Estimated by a model fitted to DFT

* CaZn2As2 (10-11)/AlGaAs2 (001) [zincblende (100)] stack: estimated r2SCAN+rVV10 W_sep 0.83 J m⁻²
* Im-3m Li(110) on P42/mnm MoO2(101): estimated r2SCAN+rVV10 W_sep 2.91 J m⁻²